compound, symmetry, system, functional, result
sodium bromide (NaBr), "Pm-3m, #221", at 300 K, ML-r2SCAN+rVV10, lattice thermal conductivity κl in the absence of isotopic disorder 1.45 W/mK
Cl2 O9 Ru2 Sr5, "P63/mmc, #194", at 300 K, ML-r²SCAN, lattice thermal conductivity κl in the absence of isotopic disorder 1.42 W/mK
Br1 N8 P1 Si6 Ti1, "C2/c, #15", -, ML-r2SCAN+rVV10, direction-averaged phonon thermal conductivity of the isotopically pure crystal at 300 K from the Boltzmann transport equation with r2SCAN 28.9 W/mK
KInSe4, Aea2, -, ML-r²SCAN, direction-averaged phonon thermal conductivity of the isotopically pure crystal at 300 K from the Boltzmann transport equation with r2SCAN 0.59 W/mK
La7AlAs8, F-43m, at 300 K, ML-r2SCAN+rVV10, lattice thermal conductivity κl in the absence of isotopic disorder 3.14 W/mK
SmTiF7, P21/c, at 300 K, ML-r²SCAN, lattice thermal conductivity κl in the absence of isotopic disorder 1.46 W/mK
CdHgBi2Te9, Pm, at 300 K, ML-r2SCAN+rVV10, lattice thermal conductivity κl in the absence of isotopic disorder 0.53 W/mK
potassium vanadium zinc oxide KV7ZnO17, "P-4, #81", at 300 K, ML-r2SCAN+U, lattice thermal conductivity κl in the absence of isotopic disorder 1.52 W/mK
FeOF, Pbam, at 300 K, ML-r2SCAN+U, lattice thermal conductivity κl in the absence of isotopic disorder 8.2 W/mK
Po1 Te1 Zn2, "I-42d, #122", temperature: 300, ML-r²SCAN, direction-averaged phonon thermal conductivity of the isotopically pure crystal at 300 K from the Boltzmann transport equation with r2SCAN 8.0 W/mK
calcium samarium gallium sulfide Ca3SmGaS6, "R-3c, #167", at 300 K, ML-r2SCAN+rVV10, lattice thermal conductivity κl in the absence of isotopic disorder 1.34 W/mK
SrLaGdO4, Pca21, -, ML-r²SCAN, direction-averaged phonon thermal conductivity of the isotopically pure crystal at 300 K from the Boltzmann transport equation with r2SCAN 2.99 W/mK
Ca6 Pa1 Rb9 Te18 V2, "P21212, #18", at 300 K, ML-r2SCAN+rVV10, lattice thermal conductivity κl in the absence of isotopic disorder 0.45 W/mK
sodium zinc aluminum oxide NaZn2AlO4, "I-42m, #121", at 300 K, ML-r²SCAN, lattice thermal conductivity κl in the absence of isotopic disorder 13.4 W/mK
strontium hafnium oxide Sr2Hf7O16, "Pmmm, #47", -, ML-r²SCAN, direction-averaged phonon thermal conductivity of the isotopically pure crystal at 300 K from the Boltzmann transport equation with r2SCAN 6.9 W/mK
S3 Te1 Zn4, "Pmn21, #31", -, ML-r2SCAN+rVV10, direction-averaged phonon thermal conductivity of the isotopically pure crystal at 300 K from the Boltzmann transport equation with r2SCAN 15.8 W/mK